Rough figures, taken from calculations and perturbed at random

Calculations on the 1NN complex of the Zn_Ga substitutional defect with one Be atom in place of a host Ga atom in wurtzite GaN with approximate HSE06 (remark: the host may rearrange around Be_Ga–Zn_Ga(+1)) yield an association energy for Be_Ga(0) + Zn_Ga(0) + h⁺ → Be_Ga–Zn_Ga(+1) of 0.94 eV. Calculations on F on C's site next to vanadium (V, which isn't a vacancy) on Si's site in 4H-SiC (P63mc) with approximate HSE (remark: F_C–vanadium_Si(+4) may not be converged) yield a transition level above valence band (+4/+3) of -0.38 eV. Calculations on a nearest-neighbor pair of an extra, interstitial F atom and Nb replacing a Hf atom in monoclinic HfO2 (P21/c) with approximate HSE06 (remark: Nb_Hf–F_i can rearrange into a lower defect; F_i can rearrange into a lower defect) yield a binding energy (positive if they attract) (Nb_Hf(+1) + F_i(-1) → Nb_Hf–F_i(0)) of 0.55 eV. Calculations on a complex of Ge replacing an Al atom and Hf at an Al site in α-Al2O3 with approximate HSE06 yield a charge-conserving binding energy for Ge_Al(-1) + Hf_Al(+1) → Ge_Al–Hf_Al(0) of 1.89 eV. Calculations on La on Zr's site next to Ta on Zr's site in monoclinic ZrO2 with approximate HSE06 yield a binding energy (positive if they attract) (between neutral defects) of 4.51 eV.